Learned estimates of DFT results for known or invented materials (not simulated directly):

ML-r2SCAN+U run on Hg3MoO7 in Cmcm finished: d ln μ/d ln V of the magnetic moment μ = 0.1
ML-DFT-r2SCAN run on Rb2Co4Cu4S9 in C2/m, No. 12 finished: d ln μ/d ln V of the magnetic moment μ = 1.4
ML-r2SCAN+rVV10 run on CrSe2 in P-3m1 finished: d ln μ/d ln V of the magnetic moment μ = 0.5
ML-r2SCAN+U run on MnGaCl5 in C2/c finished: d ln μ/d ln V of the magnetic moment μ = 0.0
ML-DFT-r2SCAN run on Zr4Nb4CoNi3 in R-3m, No. 166 finished: d ln μ/d ln V of the magnetic moment μ = 5.3
ML-DFT-r2SCAN run on MnW4Fe5 in P4/mmm, No. 123 finished: d ln μ/d ln V of the magnetic moment μ = 1.5
ML-r2SCAN+rVV10 run on MnMo2Se4N2 in Cc, No. 9 finished: d ln μ/d ln V of the magnetic moment μ = 0.5
ML-DFT-r2SCAN run on Ta3NiCo in Cmcm, No. 63 finished: d ln μ/d ln V of the magnetic moment μ = 2.9
ML-r2SCAN+U run on Mn2WV3(PO4)6 in P1, No. 1 finished: d ln μ/d ln V of the magnetic moment μ = 0.1
ML-DFT-r2SCAN run on Mo5Al4 in I4/mmm, No. 139 finished: d ln μ/d ln V of the magnetic moment μ = 5.4
ML-DFT-r2SCAN run on Mn5Rh6Si in Immm, No. 71 finished: d ln μ/d ln V of the magnetic moment μ = 0.5
ML-DFT-r2SCAN run on BaTh6Cr in C2/c, No. 15 finished: d ln μ/d ln V of the magnetic moment μ = 1.6
ML-DFT-r2SCAN run on Co2CaPtO6 in P21/c finished: d ln μ/d ln V of the magnetic moment μ = 0.3
ML-r2SCAN+rVV10 run on BTe3MoSF9 in P3m1 finished: d ln μ/d ln V of the magnetic moment μ = 0.0
ML-DFT-r2SCAN run on Hf4FeCoSb4Ir3Ru3 in Amm2, No. 38 finished: d ln μ/d ln V of the magnetic moment μ = 1.4
ML-DFT-r2SCAN run on MnSnZn6 in P4/mmm, No. 123 finished: d ln μ/d ln V of the magnetic moment μ = 0.7
ML-r2SCAN+U run on NiSc2MoO6 in P1, No. 1 finished: d ln μ/d ln V of the magnetic moment μ = 0.1
ML-DFT-r2SCAN run on YbMn2Bi2 in I4/mmm finished: d ln μ/d ln V of the magnetic moment μ = 0.3
ML-DFT-r2SCAN run on MnZnAl in Pmma finished: d ln μ/d ln V of the magnetic moment μ = 1.0
ML-DFT-r2SCAN run on LaCeMn2Si2Al in Cm, No. 8 finished: d ln μ/d ln V of the magnetic moment μ = 0.7
ML-DFT-r2SCAN run on Hf2Zr8CrCo4Rh3 in P4/mmm, No. 123 finished: d ln μ/d ln V of the magnetic moment μ = 2.0
ML-DFT-r2SCAN run on V2MoSn in Fm-3m, No. 225 finished: d ln μ/d ln V of the magnetic moment μ = 5.6
ML-r2SCAN+U+rVV10 run on FeSc2O6 in C2/c finished: d ln μ/d ln V of the magnetic moment μ = 0.2
ML-r2SCAN+U run on Al2NiRhO6 in P2_1/c, No. 14 finished: d ln μ/d ln V of the magnetic moment μ = 0.6
ML-DFT-r2SCAN run on PrFe6CoNi6Pt6 in P2/c (remark: 4f moments left out) finished: d ln μ/d ln V of the magnetic moment μ = 0.5
ML-DFT-r2SCAN run on LaSn2Co9 in R-3m, No. 166 finished: d ln μ/d ln V of the magnetic moment μ = 0.8
ML-DFT-r2SCAN run on Tl2PbMn(NO2)6 in Fmmm, No. 69 finished: d ln μ/d ln V of the magnetic moment μ = 0.0
ML-DFT-r2SCAN run on Gd2Y2I in P6_3/mmc, No. 194 finished: d ln μ/d ln V of the magnetic moment μ = 0.1
ML-r2SCAN+U run on K4CrO4 in P-1, No. 2 finished: d ln μ/d ln V of the magnetic moment μ = 0.1
ML-DFT-r2SCAN run on IrGaAs4 in P2/m, No. 10 finished: d ln μ/d ln V of the magnetic moment μ = 1.2
ML-r2SCAN+U run on Be5V3O12F in P6_3/m, No. 176 finished: d ln μ/d ln V of the magnetic moment μ = 0.2
ML-DFT-r2SCAN run on Hf4BeGa3Cu5 in Immm finished: d ln μ/d ln V of the magnetic moment μ = 0.7